Surrogate-model predictions

compound	functional	remark	result
Fm-3m Ir(100) on F-43m VFeSb(100)	estimated r²SCAN+rVV10	this method failed a lab check: work of separation	work of interfacial separation 4.28 J/m²
Fm-3m ThGe(100) on R-3m Bi2GeTe4(0001)	estimated r²SCAN+rVV10	this method failed a lab check: work of separation	work of interfacial separation 0.81 J/m²
Ce (001)/β-gallia-type Ga$_2$O$_3$ (100)	estimated r²SCAN+rVV10	this method failed a lab check: a work of adhesion's change between two substrates	work of separation (WoS) 1.56 J/m²
Fd-3m SrPd2(111) on Pm-3m TiIr3(111)	estimated r²SCAN+rVV10	-	work of interfacial separation 3.02 J/m²
Li (110)/Ti-ended PbTiO$_3$ (100)	estimated r²SCAN+rVV10	this method failed a lab check: a work of adhesion's change between two substrates	work of separation (WoS) 1.98 J/m²
Hf$_3$Al$_3$C$_5$ (0001) deposited on MgGeAs$_2$ (100)	estimated r²SCAN+rVV10	this method failed a lab check: work of separation	work of interfacial separation 2.15 J/m²
LaRh (001) deposited on Ba$_3$As$_2$O$_8$ (01$\bar{1}$2)	estimated r²SCAN+rVV10	this method failed a lab check: work of separation	work of interfacial separation 1.3 J/m²
LaZn$_5$ (10$\bar{1}$0) deposited on HoN (100)	estimated r²SCAN+rVV10	this method failed a lab check: work of separation	work of interfacial separation 1.67 J/m²